Estimated by a model fitted to DFT

formula; method; remark; interfacial work of separation [J/m²]
P21/c Pd7Se2(10-1)/Fm-3m LiCl(100); surrogate r2SCAN+rVV10; this method failed a lab check: work of separation; 0.54
Fm-3m ZrC(100)/P63/m Ca5P3O12F(11-20); surrogate r2SCAN+rVV10; this method failed a lab check: work of separation; 1.02
I4/mmm WSi2(001)/Pm-3m LaSn3(111); surrogate r2SCAN+rVV10; -; 1.93
P63/mmc Lu(10-11)/Pm-3m RbCaF3(110); surrogate r2SCAN+rVV10; this method failed a lab check: work of separation; 1.28
P6/mmm LaGa2(10-11)/P6/mmm HfB2(0001); surrogate r2SCAN+rVV10; -; 3.26
R-3c InF3(10-14) on Fm-3m LiCl(100); surrogate r2SCAN+rVV10; -; 0.68
F-43m CdTe(110)/R3m BaTiO3(11-20); surrogate r2SCAN+rVV10; -; 0.46
Pm-3m CuAu3(100)/P63/mmc MoS2(0001); surrogate r2SCAN+rVV10; this method failed a lab check: work of separation; 0.97
Fd-3m Bi2Sn2O7(110)/Fm-3m BaF2(110); surrogate r2SCAN+rVV10; -; 0.56
P63/mmc C(0001)/Cmcm CsCuO(110); surrogate r2SCAN+rVV10; this method failed a lab check: work of separation; 0.28
Cmcm ZrTe5(010) on P-3m1 Ge2As2Te5(0001); surrogate r2SCAN+rVV10; this method failed a lab check: work of separation; 0.24
Fd-3m Bi2Ir2O7(100)/Im-3m Ta(100); surrogate r2SCAN+rVV10; -; 5.04
P63/mmc Mg(10-10)/I4/mmm NbPd3(101); surrogate r2SCAN+rVV10; -; 3.04
I4/mmm VNi3(001)/Fm-3m Co(110); surrogate r2SCAN+rVV10; -; 4.96
I4/mcm CuAl2(110) on R-3m Ba3As2O8(0001); surrogate r2SCAN+rVV10; this method failed a lab check: work of separation; 0.78
P212121 BaGeO3(001)/Pnma LaRhO3(110); surrogate r2SCAN+rVV10; -; 1.35